ML estimates for possibly hypothetical materials:

## a-Si<sub>0.46</sub>Zr<sub>0.22</sub>B<sub>0.19</sub>Ca<sub>0.13</sub>O<sub>1.78</sub>
ML-r2SCAN results
remark: a learned potential made the glass
total dielectric constant (electronic + ionic): 7.7

## Cd<sub>4</sub>SnTe<sub>3</sub>S<sub>2</sub> (P-1, no. 2)
ML-HSE06 results
estimated bandgap: 1.39 eV

## Ba7SrGa32O56 (C2)
ML-r2SCAN results
estimated bandgap: 3.25 eV

## ordered Mg<sub>0.2</sub>Zn<sub>0.8</sub>O (I-4, no. 82)
ML-r2SCAN+rVV10 results
bulk modulus: 147 GPa